* cubic LaH2(111) deposited on rhombohedral Sb2Te3(0001): ML-r2SCAN+rVV10 with HSE06 band edges (remark: this method failed a lab check) electron injection barrier -0.34 eV
* hexagonal C(0001) deposited on orthorhombic LaGaO3(110): ML-r2SCAN+rVV10 with HSE06 band edges (remark: this method failed a lab check) electron injection barrier 3.01 eV
* D0a Cu3Al(001) deposited on cubic ZnTe(110): ML-r2SCAN+rVV10 with HSE06 band edges (remark: this method failed a lab check) electron injection barrier 1.10 eV
* face-centered cubic Al(111) deposited on cubic Ag2O(110): ML-r2SCAN+rVV10 with HSE06 band edges (remark: this method failed a lab check) electron injection barrier 0.07 eV
* 1T-PtTe2(0001) deposited on monoclinic SrSiO3(11-1): ML-r2SCAN+rVV10 with HSE06 band edges (remark: this method failed a lab check) electron injection barrier 2.65 eV
* hexagonal Zr(0001) deposited on orthorhombic Sr2Si(100): ML-r2SCAN+rVV10 with HSE06 band edges (remark: this method failed a lab check) electron injection barrier 0.10 eV
* cubic LaMg(100) deposited on trigonal GeO2(10-11): ML-r2SCAN+rVV10 with HSE06 band edges (remark: this method failed a lab check) electron injection barrier 0.01 eV
* Fm-3m Pt(111) on Fd-3m C(111): ML-r2SCAN+rVV10 with HSE06 band edges (remark: this method failed a lab check) electron injection barrier 4.33 eV
* face-centered cubic Au(100) deposited on cubic InSb(110): ML-r2SCAN+rVV10 with HSE06 band edges (remark: this method failed a lab check) electron injection barrier -0.17 eV
* P-6m2 ZrTe(10-10) on Pmc21 AlGaN2(010) [wurtzite (10-10)]: ML-r2SCAN+rVV10 with HSE06 band edges (remark: this method failed a lab check) electron injection barrier 2.37 eV
* cubic Ca(111) deposited on orthorhombic LaYO3(100): ML-r2SCAN+rVV10 with HSE06 band edges (remark: this method failed a lab check) electron injection barrier 1.62 eV
* cubic RuAl(110) deposited on tetragonal CuAlSe2(101): ML-r2SCAN+rVV10 with HSE06 band edges (remark: this method failed a lab check) electron injection barrier 1.22 eV
* face-centered cubic Au(111) deposited on monoclinic La2Si2O7(100): ML-r2SCAN+rVV10 with HSE06 band edges (remark: this method failed a lab check) electron injection barrier 4.64 eV
* orthorhombic CaAg(001) deposited on B3 BeTe(110): ML-r2SCAN+rVV10 with HSE06 band edges (remark: this method failed a lab check) electron injection barrier 1.13 eV
* Pm-3m LaMg(110) on R-3m TlBiTe2(10-14): ML-r2SCAN+rVV10 with HSE06 band edges (remark: this method failed a lab check) electron injection barrier -0.34 eV
* tetragonal TaP(101) deposited on orthorhombic Mg2SiO4(100): ML-r2SCAN+rVV10 with HSE06 band edges (remark: this method failed a lab check) electron injection barrier 3.14 eV
* hexagonal YCu5(10-10) deposited on cubic BaO(100): ML-r2SCAN+rVV10 with HSE06 band edges (remark: this method failed a lab check) electron injection barrier 0.29 eV
* tetragonal YB4(001) deposited on rhombohedral MgCN2(01-12): ML-r2SCAN+rVV10 with HSE06 band edges (remark: this method failed a lab check) electron injection barrier 1.93 eV
* CrB-type TaB(010) deposited on normal spinel MgIn2S4(100): ML-r2SCAN+rVV10 with HSE06 band edges (remark: this method failed a lab check) electron injection barrier 0.46 eV
* cubic YMg(111) deposited on hexagonal ZnO(11-20): ML-r2SCAN+rVV10 with HSE06 band edges (remark: this method failed a lab check) electron injection barrier -0.06 eV
* full-Heusler Co2FeGa(111) deposited on rhombohedral KYS2(0001): ML-r2SCAN+rVV10 with HSE06 band edges (remark: this method failed a lab check) electron injection barrier 1.31 eV
* cubic Ca(110) deposited on hexagonal CrSi2(10-10): ML-r2SCAN+rVV10 with HSE06 band edges (remark: this method failed a lab check) electron injection barrier 1.05 eV
* hexagonal NbN(10-12) deposited on cubic Na2S(111): ML-r2SCAN+rVV10 with HSE06 band edges (remark: this method failed a lab check) electron injection barrier 0.01 eV
* orthorhombic Pd3S(001) deposited on monoclinic Cu2GeSe3(010): ML-r2SCAN+rVV10 with HSE06 band edges (remark: this method failed a lab check) electron injection barrier 0.06 eV
* fcc Cu(111) deposited on orthorhombic BiVO4(010): ML-r2SCAN+rVV10 with HSE06 band edges (remark: this method failed a lab check) electron injection barrier 0.41 eV
* body-centered cubic Nb(100) deposited on tetragonal Ba4As2O(001): ML-r2SCAN+rVV10 with HSE06 band edges (remark: this method failed a lab check) electron injection barrier -0.12 eV
* body-centered cubic W(110) deposited on rhombohedral Sr3P2O8(0001): ML-r2SCAN+rVV10 with HSE06 band edges (remark: this method failed a lab check) electron injection barrier 3.85 eV
* hexagonal ZrB2(10-11) deposited on bixbyite Dy2O3(110): ML-r2SCAN+rVV10 with HSE06 band edges (remark: this method failed a lab check; 4f levels left out) electron injection barrier 1.55 eV
* rhombohedral Pt2Te3(0001) deposited on tetragonal Y2Ge2O7(001): ML-r2SCAN+rVV10 with HSE06 band edges (remark: this method failed a lab check) electron injection barrier 2.59 eV
* tetragonal Nb3Si2(110) deposited on orthorhombic perovskite YScO3(100): ML-r2SCAN+rVV10 with HSE06 band edges (remark: this method failed a lab check) electron injection barrier 2.11 eV
* P42/mnm RuO2(100) on Ia-3 Y2O3(110): ML-r2SCAN+rVV10 with HSE06 band edges (remark: this method failed a lab check) electron injection barrier 3.23 eV
* hexagonal WN(0001) deposited on hexagonal WS2(0001): ML-r2SCAN+rVV10 with HSE06 band edges (remark: this method failed a lab check) electron injection barrier 0.75 eV